Estimated by a model fitted to DFT

compound & symmetry & system & method & result \\
\hline
tetragonal TiSrO3 & - & defect pair of a Zr-on-Sr substitution and a Sn-on-Sr substitution & ML-estimated HSE06 & complex binding energy (isolated defects minus complex) for EF = Ev + Eg/2 0.1 eV \\
cubic BAs & F-43m, No. 216 & defect pair of Cr in an interstitial position and a Mg-on-B substitution & surrogate HSE06 & complex binding energy (isolated defects minus complex) for neutral defects 2.04 eV \\